To the reader: each result here is what a machine-learned model estimates the named functional would give, not a calculation or measurement. Some random noise has been added.

Estimated pair stabilization energy (energy saved by combining two neutral defects into a neutral complex) for the first-neighbour pair formed by the Na_i defect and a substitutional Ru atom in silicon (surrogate HSE06): 1.4 eV.
For the vacancy-dopant cluster binding energy (amount by which the neutral cluster lies below all its isolated neutral parts) for a dopant-vacancy complex of composition N4V in silicon, the surrogate HSE06 value is 10.5 eV.
In the surrogate HSE06 description of one vanadium atom in an interstitial position bound to a vacancy decorated with two In on adjacent substitutional sites in silicon, the neutral-interstitial binding energy is about 1.9 eV.
For a system consisting of a dopant-vacancy complex of composition TeSn3V in Ge, the surrogate HSE06 total binding energy (neutral cluster relative to all its separate neutral parts, positive if bound) is 4.1 eV.
Q: What is the surrogate HSE06 total binding energy (energy released on assembling the neutral cluster from isolated neutral defects) for the Be3SbV cluster in Si (Fd-3m)? A: 6.5 eV.
Modelling Mn at an interstitial site trapped by a single S4V defect in Ge (Fd-3m) with surrogate HSE06, one finds that the interstitial binding energy (relative to the existing neutral cluster and a distant neutral interstitial, positive if bound) is 2.2 eV.
The short answer is that the surrogate HSE06 pair binding energy (energy of the isolated neutral defects minus that of the neutral pair) for a defect pair in germanium with substitutional As next to an interstitial Ta atom is 0.5 eV.
For a system consisting of SiGe (F-43m) containing the S_Ge substitutional defect and an extra Zn atom between lattice sites as nearest neighbours, the surrogate HSE06 defect binding energy (pair and separate parts all uncharged, positive means bound) is 1.9 eV.
If you need the sequential binding energy (energy with which the preformed neutral cluster holds one further neutral interstitial) for the complex formed when the Al interstitial joins the dopant-decorated vacancy C3V in Ge (Fd-3m), surrogate HSE06 gives 6.08 eV.
The surrogate HSE06 data give the neutral-state binding energy for substitutional Ag on the Si site as a nearest neighbour of a substitutional B atom in Si (Fd-3m) as 0.3 eV.
The surrogate HSE06 number for the neutral binding energy (referenced to the two isolated neutral defects, positive if pairing is favoured) of an extra Na atom between lattice sites and a single N atom replacing Si side by side in SiGe (F-43m) is about 1.2 eV.
Going by surrogate HSE06, the neutral-pair binding energy for In substituting for Si and an interstitial Mn atom on neighbouring sites in SiGe, ordered as zinc blende (the real alloy is random) should be about 1.16 eV.
Evaluating the binding energy (cost of moving the two defects far apart, all species neutral) for SiGe, ordered as zinc blende (the real alloy is random) containing substitutional Ni on the Si site and one Fe atom in place of a host Ge atom as nearest neighbours with surrogate HSE06 gives about 0.6 eV.
The surrogate HSE06 pair binding strength (energy by which the neutral pair lies below its separate neutral constituents) for the 1NN complex of the Fe-on-Si substitution with Ga on the Ge sublattice in SiGe, ordered as zinc blende (the real alloy is random) is -0.1 eV.
The surrogate HSE06 functional places the binding energy (cost of moving the two defects far apart, all species neutral) for Ge (Fd-3m) containing Si on a host lattice site and an extra N atom between lattice sites as nearest neighbours at about 1.5 eV.
For the defect-pair binding energy (all species neutral, positive for attraction) for the 1NN complex of one Hf atom in place of a host Ge atom with Be on the Ge sublattice in SiGe, ordered as zinc blende (the real alloy is random), the surrogate HSE06 value is 0.6 eV.
Note that the surrogate HSE06 neutral-interstitial binding energy for the Li_i defect trapped by a vacant site bordered by two Mg in substitutional positions in germanium is about 1.26 eV.
